These calculated values have been blurred a little, so none is exact

approximate HSE06 hybrid DFT gives interstitial F next to a Si atom occupying a Zr lattice site (F_i–Si_Zr) in monoclinic zirconium oxide (P21/c) (remark: Si_Zr–F_i can rearrange into a lower defect; F_i can rearrange into a lower defect) a binding energy of the complex for Si_Zr× + F_i′ -> (Si_Zr-F_i)′ (energy cost of separating the pair) of 0.9 eV.

approximate HSE06 hybrid DFT gives Al on Hf's site next to Ti on Hf's site in monoclinic HfO2 (P21/c) a binding energy of the complex for neutral pair from neutral constituents (energy cost of separating the pair) of -0.31 eV.